Machine-learning estimates, not calculations

When cubic GaAs(100) deposited on tetragonal Ga2AsP(100) [zincblende (110)] is calculated with ML-predicted r²SCAN+rVV10, the work of separation is 1.12 J/m². When cubic ScSe(100) deposited on tetragonal MnIr(112) is calculated with ML-predicted r²SCAN+rVV10, the work of separation is 2.51 J/m². When I4/mmm NbPd3(101) on C2/m ZnV2O6(201) is calculated with ML-predicted r²SCAN+rVV10 (remark: this method failed a lab check: work of separation), the work of separation is 3.09 J/m². We ran ML-predicted r²SCAN+rVV10 on hexagonal Zr5Si3(10-10) deposited on tetragonal AlGaAs2(112) [zincblende (110)] (remark: this method failed a lab check: work of separation) and found that its work of separation is 2.52 J/m². We ran ML-predicted r²SCAN+rVV10 on Fm-3m Al(111) on Fm-3m ScB12(111) and found that its work of separation is 3.56 J/m². When tetragonal CoSn2(110) deposited on tetragonal K2HgO2(001) is calculated with ML-predicted r²SCAN+rVV10 (remark: this method failed a lab check: work of separation), the work of separation is 0.34 J/m². When Pnma Pd3B(001) on Pm-3m MgPd(110) is calculated with ML-predicted r²SCAN+rVV10, the work of separation is 3.02 J/m². When Pnma SrSnO3(010) on F-43m AlAs(100) is calculated with ML-predicted r²SCAN+rVV10, the work of separation is 2.44 J/m². We ran ML-predicted r²SCAN+rVV10 on rhombohedral Ni3C(11-23) deposited on MgCu2-type YPt2(100) and found that its work of separation is 3.19 J/m². When Fd-3m LiZn(110) on R-3m B6As(01-12) is calculated with ML-predicted r²SCAN+rVV10 (remark: this method failed a lab check: work of separation), the work of separation is 2.31 J/m². We ran ML-predicted r²SCAN+rVV10 on 3C-Ag(110) deposited on tetragonal TaO2(100) and found that its work of separation is 0.64 J/m². We ran ML-predicted r²SCAN+rVV10 on a film of Ag(111) on M′-fergusonite-structured YTaO4(010) (remark: this method failed a lab check: a work of adhesion's change between two substrates) and found that its work of separation is 0.58 J/m². When Fm-3m NbN(100) on Pbcn W2C(111) is calculated with ML-predicted r²SCAN+rVV10, the work of separation is 3.37 J/m². When Pmn21 Ag3PS4(010) on P-3m1 CaMg2As2(0001) is calculated with ML-predicted r²SCAN+rVV10, the work of separation is 0.71 J/m². When trigonal Ti3O(0001) deposited on B2 NdHg(111) is calculated with ML-predicted r²SCAN+rVV10, the work of separation is 3.03 J/m². We ran ML-predicted r²SCAN+rVV10 on a film of Pt(111) on M′-fergusonite-structured YTaO4(−111) (remark: this method failed a lab check: a work of adhesion's change between two substrates) and found that its work of separation is 1.07 J/m². We ran ML-predicted r²SCAN+rVV10 on cubic AuZn(111) deposited on monoclinic TiO(20-1) and found that its work of separation is 2.36 J/m². We ran ML-predicted r²SCAN+rVV10 on L12 PaIr3(111) deposited on rhombohedral NiS(10-11) and found that its work of separation is 2.97 J/m². We ran ML-predicted r²SCAN+rVV10 on a film of Ca(111) on δ-MoN-structured MoN(10−10) (remark: this method has passed no lab check, and failed one on pairs that react) and found that its work of separation is 2.35 J/m². When Cmcm TiSi2(010) on I41/amd Sn(110) is calculated with ML-predicted r²SCAN+rVV10, the work of separation is 1.98 J/m². We ran ML-predicted r²SCAN+rVV10 on monoclinic HfTe3(001) deposited on L-Mg2NF(001) (remark: this method failed a lab check: work of separation) and found that its work of separation is 0.52 J/m². When face-centered cubic Th(100) deposited on tetragonal TiAl(101) is calculated with ML-predicted r²SCAN+rVV10, the work of separation is 2.66 J/m². We ran ML-predicted r²SCAN+rVV10 on rock-salt NbN(100) deposited on tetragonal Ti5Te4(100) and found that its work of separation is 0.62 J/m². When orthorhombic RuAs2(010) deposited on rhombohedral LaAlO3(0001) is calculated with ML-predicted r²SCAN+rVV10, the work of separation is 1.11 J/m².